Surrogate-model predictions

surrogate r2SCAN+rVV10 predicts that a ZrAl3(001)/Co2FeAl(100) junction has an interfacial work of separation of 5.61 J/m². surrogate r2SCAN+rVV10 gives an ErMg(110)/Ta5N6(0001) junction an interfacial work of separation of 2.91 J/m². surrogate r2SCAN+rVV10 gives an α-W(100)/Mo2GaC(10-10) junction an interfacial work of separation of 4.23 J/m². surrogate r2SCAN+rVV10 gives a Pt3Ge(101)/AlGaN2(100) [wurtzite (11-20)] junction (remark: this method failed a lab check: work of separation) an interfacial work of separation of 2.44 J/m². surrogate r2SCAN+rVV10 predicts that a Zr(10-10)/Sr3BiN(110) junction (remark: this method failed a lab check: work of separation) has an interfacial work of separation of 1.2 J/m². surrogate r2SCAN+rVV10 gives the B-terminated aluminium diboride-type YB2(0001)/Al(111) interface (remark: this method has passed no lab check, and failed one on pairs that react) an interfacial work of separation of 3.79 J/m². surrogate r2SCAN+rVV10 predicts that a ScAl3(100)/SnF3(100) junction (remark: this method failed a lab check: work of separation) has an interfacial work of separation of 1.43 J/m². surrogate r2SCAN+rVV10 gives a Nb4O5(101)/PtSi(011) junction an interfacial work of separation of 2.08 J/m². surrogate r2SCAN+rVV10 gives a Hf3Te2(001)/CuGaO2(01-12) junction (remark: this method failed a lab check: work of separation) an interfacial work of separation of 0.44 J/m². surrogate r2SCAN+rVV10 gives a cubic CdS(110)/Sm2O2Te(103) junction an interfacial work of separation of 0.72 J/m². surrogate r2SCAN+rVV10 gives R-3m RbTmS2(10-14) on F-43m TiPtSn(110) an interfacial work of separation of 1.31 J/m². surrogate r2SCAN+rVV10 predicts that an AuSn(10-11)/IrO2(110) junction has an interfacial work of separation of 2.28 J/m². surrogate r2SCAN+rVV10 predicts that a Ta2Se(001)/PtSb(10-10) junction has an interfacial work of separation of 0.47 J/m². surrogate r2SCAN+rVV10 predicts that a PtCoO2(01-12)/BaF2(110) junction (remark: this method failed a lab check: work of separation) has an interfacial work of separation of 0.75 J/m². surrogate r2SCAN+rVV10 predicts that a V(100)/Zr5Te4(110) junction has an interfacial work of separation of 2.21 J/m². surrogate r2SCAN+rVV10 gives a VP(10-10)/YPt3(100) junction an interfacial work of separation of 3.69 J/m².